Neural-network predictions for possibly hypothetical materials.

an ML model of the study of a defect (r2SCAN, against HSE06's band edges) gives interstitial H in SrLaAlTiO6 (space group R3) (remark: further charges may be stable) a formation energy of the defect with the Fermi level at mid-gap, under growth conditions that favour it of 1.07 eV.
an ML model of the study of a defect (r2SCAN, against HSE06's band edges, with one trapped carrier's self-interaction removed) gives La at the Ba position (La_Ba) in barium triselenide (space group P-42_1m, #113) (remark: further charges may be stable) a formation energy of the defect with the Fermi level at mid-gap, under growth conditions that favour it of 0.56 eV.
ML-r2SCAN with HSE06 band edges gives Cl at the O position (Cl_O) in Y4GeO8 (space group Pnma, #62) (under the most favorable growth conditions for the defect) (remark: further charges may be stable) a defect formation energy with E_F halfway between the VBM and CBM of 1.80 eV.
ML-r2SCAN with HSE06 band edges gives O vacancy in CaSn(BO3)2 (space group R-3) (in the growth that favours it most) (remark: further charges may be stable) a defect formation energy with E_F halfway between the VBM and CBM of 2.33 eV.
ML-r2SCAN+rVV10 with HSE06 band edges predicts that P at the S position (P_S) in indium monosulfide (space group R3m, #160) (under the most favorable growth conditions for the defect) (remark: further charges may be stable) has a defect formation energy with E_F halfway between the VBM and CBM of 1.13 eV.
ML-r2SCAN+rVV10 with HSE06 band edges predicts that interstitial H in Hg3Se2Cl2 (space group I213) (in the growth that favours it most) (remark: further charges may be stable) has a defect formation energy with E_F halfway between the VBM and CBM of 0.82 eV.
ML-r2SCAN with HSE06 band edges gives V on Si's site in SiO2 (space group P3221) (in the growth that favours it most) (remark: further charges may be stable) a defect formation energy with E_F halfway between the VBM and CBM of 1.03 eV.
an ML model of the study of a defect (r2SCAN, against HSE06's band edges) predicts that an interstitial Br atom (Br_i) in orthorhombic yttrium orthoaluminate (remark: further charges may be stable) has a formation energy of the defect with the Fermi level at mid-gap, under growth conditions that favour it of 8.67 eV.